Estimated by a model fitted to DFT

With ML-HSE06, we obtain for a complex of the Y-on-Ga substitution and P at a site normally held by N at nearest-neighbour separation in wurtzite GaN a binding energy of the neutral pair of -0.44 eV.
With estimated HSE06, we obtain for Mo at a site normally held by Sn and P at a site normally held by O side by side in rutile SnO2 a charge-conserving binding energy for Mo_Sn(+1) + P_O(0) → Mo_Sn–P_O(+1) of 1.58 eV.
Calculations on the nearest-neighbour configuration of substitutional Li on the Hf site and a single O vacancy in monoclinic HfO2 (space group P21/c) with surrogate HSE06 yield a binding energy (positive if they attract) (Li_Hf(-3) + v_O(0) → Li_Hf–v_O(-3)) of 0.22 eV.
With estimated HSE06, we obtain for Mo on the Si sublattice adjacent to a vacant Zr site in zircon, ZrSiO4 a neutral binding energy of 5.88 eV.
With ML-HSE06, we obtain for P substituting for Hf beside F replacing an O atom in Hf0.5Zr0.5O2 in hafnia's polar orthorhombic form, with Hf and Zr in alternate (001) planes a binding energy, neutral complex from neutral partners of 1.82 eV.
With ML-HSE06, we obtain for a complex of an O_Si substitution and an extra, interstitial C atom in zinc-blende SiGe (an ordered alloy) a neutral-state association energy of 2.38 eV.
With ML-predicted HSE06, we obtain for a nearest-neighbor pair of a platinum atom occupying a carbon site and boron at a silicon site in 4H-SiC (space group P63mc) a binding energy of the +1 complex of 2.77 eV.
With ML-predicted HSE06, we obtain for a nearest-neighbor pair of Zn replacing a Ge atom and In replacing a Ge atom in germanium a binding energy (positive if they attract) (In_Ge(-1) + Zn_Ge(-2) + 2 h⁺ → In_Ge–Zn_Ge(-1)) of 0.06 eV.
With ML-HSE06, we obtain for a Ta atom occupying a Zn site beside I at an O site in wurtzite ZnO a Fermi-level-dependent binding energy at the conduction band's bottom of -0.4 eV.
Calculations on Sr on Si's site next to a vacancy of Si in β-Si3N4 (space group P63/m) with ML-predicted HSE06 yield a binding energy (positive if they attract) (Sr_Si(0) + v_Si(0) → Sr_Si–v_Si(0)) of 3.78 eV.
With surrogate HSE06, we obtain for a complex of sodium substituting for gallium and tin at a gallium site in β-Ga2O3 (space group C2/m) a binding energy of the neutral pair of 3.57 eV.
Calculations on an oxygen atom occupying a phosphorus site paired with a nickel atom at an interstitial site in zinc-blende GaP with ML-HSE06 yield a binding energy (positive if they attract) (O_P(+1) + Ni_i(0) → O_P–Ni_i(+1)) of 0.56 eV.
Calculations on gallium replacing a lanthanum atom beside carbon substituting for lanthanum in hexagonal La2O3 with ML-estimated HSE06 yield a complex binding energy with E_F at the conduction band's bottom of -0.26 eV.
With surrogate HSE06, we obtain for N on O's site next to interstitial Co in rock-salt MgO a charge-conserving binding energy for N_O(-1) + Co_i(+1) → N_O–Co_i(0) of 1.04 eV.
Calculations on Se replacing an O atom beside a Cl atom occupying an O site in hafnon, HfSiO4 with ML-HSE06 yield a charge-conserving binding energy for Cl_O(+1) + Se_O(+3) → Cl_O–Se_O(+4) of -0.4 eV.
With estimated HSE06, we obtain for an Al_Si substitution next to substitutional Au on the Si sublattice in diamond cubic Si (space group Fd-3m) a binding energy of the pair in charge state +1 of 1.27 eV.